Estimates, from a fitted model

# ML-estimated Young modulus [GPa]; ML-estimated melting point [kelvin]; ML-estimated highest zone-centre phonon frequency [cm-1]
PdAl2: 115 1518 305
Hf2Ti3N2O3 [Fm-3m]: 300 2453 611
Be12Ho [I4/mmm, No. 139]: 271 1938 857
Ti0.99SnTa0.01Ni: 167 1576 257
RhNbTi: 204 1862 304
InCr2: 176 1444 264
SnCoLa: 87 1478 209
Cu2Ga0.09Ge0.91Se3: 55 991 287
Tb0.7Yb0.3CoAs: 146 1724 274
Sm25P33Pd49: 123 1580 340
Lu2Eu2Yb2Ge6O21: 153 1945 908
Ir2Pd: 376 2165 216
N4Sb6.05Zn5.95: 70 930 567
Co3Sn4CaO12: 216 1838 726